## MoC (molybdenum monocarbide) (P-6m2), neutral C-site vacancy (V<sub>C</sub>), C-rich
ML-DFT-r2SCAN results
change in total magnetization: 0.00 μ_B

## Sc6AtO12 (R-3)
ML-r²SCAN shifted to the HSE06 gap results
birefringence Δn at 589 nm: 0.213

## AmCl<sub>4</sub> (P-1)
ML-r²SCAN+rVV10 results
estimated E<sub>g</sub> (direct): 0.51 eV

## AgUI<sub>4</sub>Cl<sub>2</sub> (C2)
ML-r²SCAN+U shifted to the HSE06 gap results
estimated energy difference ΔE (absorption onset minus band gap): 0.099 eV